# Surrogate-model predictions for known or invented materials (not simulated directly)

Crystal & Space group & Theory & Conduction spin splitting [meV] \\
\hline
tetragonal TeClF3 & No. 76 & ML-r2SCAN + spin-orbit coupling & 36.4 \\
orthorhombic Ag5Na3Br8 & No. 41 & ML-r2SCAN + spin-orbit coupling & 0.0 \\
In4La3YSe8 & R-3m & ML-r2SCAN + spin-orbit coupling & 0.0 \\
monoclinic Hf2H4N8O2Zr2 & No. 14 & ML-r2SCAN + spin-orbit coupling & 0.0 \\
rhombohedral ZnSiAu2S5 & No. 166 & ML-r2SCAN + spin-orbit coupling & 0.0 \\
C14H12As2O6Zn & C2/c & ML-r2SCAN + spin-orbit coupling & 0.0 \\
monoclinic Mo5Cs2O16 & No. 15 & ML-r2SCAN + spin-orbit coupling & 0.0 \\
tetragonal Rb4CsCl5 & No. 115 & ML-r2SCAN + spin-orbit coupling & 0.0 \\
triclinic C12H11FO4S & No. 2 & ML-r2SCAN + spin-orbit coupling & 0.0 \\
monoclinic C4H16As2F2O8 & No. 14 & ML-r2SCAN + spin-orbit coupling & 0.0 \\
orthorhombic Au2SrGeS4 & No. 23 & ML-r2SCAN + spin-orbit coupling & 3.6 \\
monoclinic Ag3K3H28N2Cl10 & No. 9 & ML-r2SCAN + spin-orbit coupling & 0.0 \\
CdIn2S4 & Cccm & ML-r2SCAN + spin-orbit coupling & 0.0 \\
Na3Rb5H8 & R-3m & ML-r2SCAN + spin-orbit coupling & 0.0 \\
tetragonal Sc2Ba3O5F2 & No. 139 & ML-r2SCAN + spin-orbit coupling & 0.0 \\
monoclinic RhSiS & No. 14 & ML-r2SCAN + spin-orbit coupling & 0.0 \\
tetragonal Sc2La2CaO7 & No. 139 & ML-r2SCAN + spin-orbit coupling & 0.0 \\
monoclinic NiYBrCl2 & No. 12 & ML-r2SCAN + spin-orbit coupling & 0.0 \\
Rb2Al2O(OH)6 & Pm & ML-r2SCAN + spin-orbit coupling & 0.0 \\
rhombohedral ZnAg3Na3F8 & No. 166 & ML-r2SCAN + spin-orbit coupling & 0.0 \\
orthorhombic C11H15TaO2 & No. 51 & ML-r2SCAN + spin-orbit coupling & 0.0 \\
orthorhombic CdMgSe2 & No. 31 & ML-r2SCAN + spin-orbit coupling & 0.0 \\
triclinic Ge24H26I2O2Si2 & No. 2 & ML-r2SCAN + spin-orbit coupling & 0.0 \\
monoclinic HgNi4Sr2O11 & No. 12 & ML-r2SCAN + spin-orbit coupling & 0.0 \\